README: all listed values are machine-learned estimates of what the stated method would give and should not be cited as calculations or measurements. Some random noise has been added.

For the IrO₂ (rutile type)/Si(111) interface with C on the Si sublattice (remark: an idealized interface), the interfacial segregation energy expected from surrogate r²SCAN is -1.9 eV.
Question: For the Pt_i defect at the plane of contact between TiSi (FeB type) and Ge(110) (remark: an idealized interface), what is the segregation energy (minimum dopant energy over interface sites minus its energy within the semiconductor) in surrogate r²SCAN? Answer: -1.9 eV.
Density functional theory with surrogate r²SCAN puts the bulk-to-interface transfer energy (dopant energy at the best interface site minus that in the semiconductor) for one Co atom in an interstitial position at the interface between HfSn and SiGe(110) (remark: an idealized interface) at -2.8 eV.
Our surrogate r²SCAN estimate of the segregation energy (minimum dopant energy over interface sites minus its energy within the semiconductor) for an extra Cu atom between lattice sites at the interface of Ge(111) with an overlayer of Y₃Si₅ (remark: an idealized interface) is about -1.25 eV.
For a single F interstitial at the interface that Si(110) forms with YZn₃ (remark: an idealized interface), the energy of segregation (dopant at the optimal interface site minus dopant in the semiconductor) at the surrogate r²SCAN level of theory is about -2.3 eV.
Within the surrogate r²SCAN approximation, the bulk-to-interface segregation energy for the H interstitial at the interface of TiAl₂ (relaxed from COD 1528043) on Si(001) (remark: an idealized interface) takes the value -1.1 eV.
The value we adopt for the surrogate r²SCAN segregation energy per dopant atom of RuO₂ on SiGe(110) with substitutional Bi at the interface (remark: an idealized interface) is -0.9 eV.
Estimated interfacial dopant segregation energy for P on the Si sublattice at an interface site in the Pt/Si(001) stack (remark: an idealized interface) (surrogate r²SCAN): -1.2 eV.
